# ML estimates for known or invented materials

When crystalline RuTa/a-HfSiO4, with 4.5 interfacial O atoms per nm² is calculated with ML-DFT (r2SCAN) (remark: a learned potential made the glass), the unrelaxed work of separation is 1.81 J/m².
We ran ML-DFT (r2SCAN) on Os3Mg/a-HfSiO4 (remark: a learned potential made the glass) and found that its unrelaxed work of separation is 1.69 J/m².